Rough figures, taken from calculations and perturbed at random

## polar orthorhombic hafnia (No. 29), O-site N next to Hf-site Ti
approximate HSE06 hybrid DFT results
remark: some electrons of N_O–Ti_Hf(-6) may be the host's own; N_O–Ti_Hf(-6) may not be converged
complex binding energy for E_F at the CBM (isolated defects minus complex): -0.09 eV

## bixbyite In2O3 (Ia-3), F on O's site next to interstitial H
approximate HSE06 hybrid DFT results
complex binding energy for neutral pair from neutral constituents (isolated defects minus complex): -0.07 eV

## wurtzite AlN (P63mc), B on Al's site next to Mg on Al's site
approximate HSE06 hybrid DFT results
complex binding energy for E_F at the VBM (isolated defects minus complex): 0.52 eV

## 2H-WS2 (P63/mmc), vacancy of W next to interstitial H
approximate HSE06 hybrid DFT results
transition level ε(0/1−) measured down from the CBM: 1.58 eV

## β-gallium(III) oxide, Ga-site Mg
approximate HSE06 hybrid DFT results
transition level ε(1+/0) measured from the VBM: 0.51 eV

## HZO (No. 7), Zr-site Al next to an O vacancy defect, ordered mixed crystal
approximate HSE06 hybrid DFT results
transition level ε(1+/0) measured from the VBM: 3.88 eV

## h-boron nitride, B-on-N antisite next to a N vacancy defect
approximate HSE06 hybrid DFT results
complex binding energy for neutral pair from neutral constituents (isolated defects minus complex): 1.74 eV

## rock-salt titanium nitride (No. 225), diffusion of the Zr_Ti-Vac_Ti complex
approximate r2SCAN meta-GGA results
3D migration energy barrier E_m: 4.41 eV

## ordered zinc-blende SiGe (No. 216), F_i diffusion, singly negative
approximate r2SCAN meta-GGA results
3D migration energy barrier E_m: 0.93 eV

## alpha-quartz silica (No. 154), Si-site C next to a Cu interstitial defect
approximate HSE06 hybrid DFT results
remark: C_Si–Cu_i can rearrange into a lower defect
transition level ε(1+/0) measured from the VBM: 4.66 eV

## hexagonal gallium nitride, N-site As next to a N vacancy defect
approximate HSE06 hybrid DFT results
complex binding energy for As_N⁰ + Vac_N³⁺ ⇌ (As_N-Vac_N)³⁺ (isolated defects minus complex): 0.42 eV

## HfSiO4 (I41/amd), N on O's site next to a vacancy of O
approximate HSE06 hybrid DFT results
transition level ε(2+/1+) measured from the VBM: 2.14 eV

## hexagonal lanthana (No. 164), La-site Hf next to an O vacancy defect
approximate HSE06 hybrid DFT results
remark: a level of Hf_La(0) may be missing
complex binding energy for neutral pair from neutral constituents (isolated defects minus complex): 0.23 eV

## diamond cubic silicon, substitutional Au next to a Mn interstitial defect
approximate HSE06 hybrid DFT results
complex binding energy for Au_Si¹⁻ + Mn_i¹⁺ ⇌ (Au_Si-Mn_i)⁰ (isolated defects minus complex): 1.6 eV

## monoclinic ZrO2 (P21/c), N on O's site next to Nb on Zr's site
approximate HSE06 hybrid DFT results
complex binding energy for N_O¹⁻ + Nb_Zr¹⁺ ⇌ (N_O-Nb_Zr)⁰ (isolated defects minus complex): 0.74 eV

## germanium-I, substitutional As next to substitutional Bi
approximate HSE06 hybrid DFT results
transition level ε(2+/0) measured from the VBM: 0.83 eV